interface between amorphous Ho$_2$O$_3$ and SiGe | ML-r2SCAN with hybrid band edges (remark: a learned potential made the glass; this method failed a lab check; 4f levels left out) | electron barrier height: 1.9 eV
Co$_{0.39}$Fe$_{0.33}$Cu$_{0.28}$ metallic glass | ML-DFT (r2SCAN) (remark: a learned potential made the glass) | density (d): 8.5 g/cm³
CaReO$_4$ (space group Cmcm) | ML-DFT (r2SCAN) | E$_f$: -2.3 eV per atom
BaPdV (space group P4/nmm) | ML-r2SCAN+rVV10 | Drude plasma frequency: 2.6 eV
monoclinic HfS$_3$ (001) covered by tetragonal Ir$_3$Si (101) | ML-r2SCAN+rVV10 (remark: this method failed a lab check) | work of separation (WoS): 1.5 J m⁻²
Ag(111) on BeO(11−20) (wurtzite structure) | ML-r2SCAN+rVV10 with HSE06 band edges | φ$_{Bn}$: 5.0 eV
Y$_3$LuCr$_2$O$_{12}$(101) surface (space group P2$_1$2$_1$2$_1$) | ML-DFT (r2SCAN) | VBM depth below vacuum: 6.6 eV
Er$_{12}$H$_6$O$_2$S$_2$ (space group P2$_1$/c) | ML-hybrid DFT (HSE06) (remark: 4f levels left out) | predicted electronic band gap: 0.0 eV
Al3Se4 (space group Fd-3m), (111) surface | ML-DFT (r2SCAN) | vacuum work function: 4.4 eV
LaRh (space group Pm$\bar{3}$m) | ML-DFT (r2SCAN) | room-temperature resistivity: 18 uOhm cm
RbTaW$_5$S$_{12}$ (space group C2/c) | ML-r2SCAN+rVV10 | effective mass (holes): 1.4 m_e
crystalline Al$_3$Ta electrode on amorphous HfO$_2$, with 7 interfacial O atoms per nm² | ML-DFT (r2SCAN) (remark: a learned potential made the glass) | unrelaxed work of separation: 2.7 J m⁻²